Surrogate-model predictions

crystal & system & functional & pair binding energy (neutral defects, positive means attraction) [eV] \\
\hline
m-hafnium dioxide & pair made of a copper interstitial defect and a nitrogen interstitial defect & ML-estimated DFT-HSE06 & 3.28 \\